Formula	Symmetry	Method	Hole mass [m0]
Li₂N₂O₈W	P2₁/c	ML-r²SCAN+U	13
Ag₂BeGeSe₄	I4̄2m	ML-r²SCAN+rVV10	0.6